compound; space group; system; theory; result
(0001) Ga16MoSi15O48 surface; No. 149; from the bulk band edges; ML-r2SCAN meta-GGA; ionization potential 5.19 eV
scandium tin oxide (Sc2SnO5); No. 58; -; ML-r2SCAN meta-GGA; formation energy -3.02 eV/atom